Formula, Space group, System, Theory, Remark, Result
SnCu3Se3S, Cm, "Sn and Se on each other's sites, charge: 0", ML-r2SCAN+rVV10, -, close anti-site pair energy 2.08 eV
HfSi2O6, C2/c, fluorine at an interstitial site (F_i), "an ML model of the study of a defect (r2SCAN, against HSE06's band edges)", further charges may be stable, "defect formation energy (DFE) with EF at the center of the band gap, under defect-favoring growth conditions 0.79 eV"
a-ScSi1.29In0.14 on a 4H-SiC substrate, -, -, ML-r2SCAN with hybrid band edges, a learned potential made the glass; this method failed a lab check, conduction-band offset ΔEc (Sc1Si1.29In0.14 minus 4H-SiC) 0.19 eV
Nb3In/ZnTe(001) interface, -, -, ML-r2SCAN with HSE06 band edges, this method failed a lab check, electron injection barrier 1.32 eV
Er2GeO5, P21/c, -, ML-DFT-r2SCAN, -, effective mass of electrons 0.47 m₀
"crystalline Mo3NbN4/a-HfO2, interfacial oxygen 4.5 nm⁻²", -, -, ML-DFT-r2SCAN, a learned potential made the glass, unrelaxed Wad 4.01 J/m2
ScAs/Si(111) interface, -, -, ML-r2SCAN with HSE06 band edges, this method failed a lab check, electron injection barrier 0.30 eV
Pnma Co2Si(001) on Pnnm Zr2Se(100), -, -, ML-r2SCAN+rVV10, this method failed a lab check, interface separation energy 2.92 J/m2
Mo2C/AlGaN2(0001) interface, -, -, ML-DFT-r2SCAN, -, interface energy E_int 1.12 J/m2
amorphous Ti72Nb13Lu8La7 oxide, -, -, ML-r2SCAN+rVV10, a learned potential made the glass, elastic modulus 114 GPa
PtOs3Al7Ca, P-1, -, ML-r2SCAN+rVV10, -, effective mass of electrons 0.85 m₀
IrMnCsF6, P-31c, -, ML-DFT-r2SCAN, -, effective mass of electrons 7.9 m₀